{"compound": "Rh in Cu at 700 K", "method": "ML-r2SCAN", "free energy of segregation to grain boundaries [eV]": -0.13}
{"compound": "scandium in tungsten at 600 K", "method": "ML-r2SCAN", "free energy of segregation to grain boundaries [eV]": -0.73}